Neural-network predictions for real and hypothetical materials.

[ML-r²SCAN+rVV10] germanium-boron glass (80 at.% Ge and 20 at.% B) (remark: a learned potential made the glass): Young's modulus E = 89 GPa
[ML-r²SCAN+rVV10] Lu0.69Ta0.31Ox glass (remark: a learned potential made the glass): Young's modulus E = 117 GPa
[ML-r²SCAN+rVV10] niobium-selenium glass (20 at.% Nb and 80 at.% Se) (remark: a learned potential made the glass): Young's modulus E = 20 GPa
[ML-r²SCAN+rVV10] silicon aluminum hafnium oxynitride glass (Si0.65Al0.27Hf0.08O1.052N0.542) (remark: a learned potential made the glass): Young's modulus E = 143 GPa
[ML-r²SCAN+rVV10] Zr0.48Ga0.38Hf0.14Ox glass (remark: a learned potential made the glass): Young's modulus E = 130 GPa
[ML-r²SCAN+rVV10] Ge–Te–Se glass (36 at.% Ge, 53 at.% Te and 11 at.% Se) (remark: a learned potential made the glass): Young's modulus E = 22 GPa
[ML-r²SCAN+rVV10] amorphous Sb29Ge16Si5S50 (remark: a learned potential made the glass): Young's modulus E = 23 GPa
[ML-r²SCAN+rVV10] amorphous Si66C20H14 at 2.347 g/cm³ (remark: a learned potential made the glass): Young's modulus E = 130 GPa
[ML-r²SCAN+rVV10] Ge–Te–Se glass (28 at.% Ge, 64 at.% Te and 8 at.% Se) (remark: a learned potential made the glass): Young's modulus E = 20 GPa
[ML-r2SCAN meta-GGA] amorphous Co63B25Nb6Ti6 (remark: a learned potential made the glass; the modulus is about 15% above a fully relaxed glass's): Young's modulus E = 195 GPa
[ML-r²SCAN+rVV10] Ag–P–Se glass (20 at.% Ag, 31 at.% P and 49 at.% Se) (remark: a learned potential made the glass): Young's modulus E = 28 GPa
[ML-r²SCAN+rVV10] amorphous Si64P26B10 oxide (remark: a learned potential made the glass): Young's modulus E = 57 GPa